Predictions of a model fitted to DFT for known or invented materials:

| formula | symmetry | functional | shear modulus μ [GPa] |
|---|---|---|---|
| VSb3Rh7N2O22 | P6_3/mcm | ML-r2SCAN+U | 79 |
| AgPb2Nb3O10 | P3m1 | ML-r²SCAN | 41 |
| Ta3B2 | Cmmm | ML-r²SCAN | 195 |
| La2ZrSn9 | R-3m | ML-r²SCAN | 23 |
| Bi2MoO6 | Pbca | ML-r²SCAN | 42 |
| La3Au2O | C2/c | ML-r²SCAN | 19 |
| Li9AlGe3N8 | P-1 | ML-r²SCAN | 81 |
| NaCo6P4 | P-6m2 | ML-r²SCAN | 110 |
| C13H18La2O7 | P1 | ML-r2SCAN+rVV10 | 12 |
| PbRuO4 | I4_1/a | ML-r²SCAN | 29 |
| ZnP8Te | P21/m | ML-r2SCAN+rVV10 | 25 |
| Y2LaNb2Ga2 | R-3m | ML-r²SCAN | 27 |
| PdMgNi3Al2 | I4mm | ML-r²SCAN | 59 |
| Pb2CrOsO6 | C2/m | ML-r²SCAN | 65 |
| Y5Sc4Al4 | C2/m | ML-r²SCAN | 34 |
| Pr2GeO4(CN2) | P-1 | ML-r2SCAN+rVV10 | 41 |